These calculated values have been blurred a little, so none is exact

compound	space group	case	functional	remark	transition level above valence band (+1/0) [eV]
monoclinic HfO2	No. 14	indium-lanthanum pair (InHf–LaHf)	approximate HSE06	the host may rearrange around In_Hf–La_Hf(+1); a lower state of In_Hf–La_Hf(+1) may be missing; the host may rearrange around In_Hf–La_Hf(0)	0.77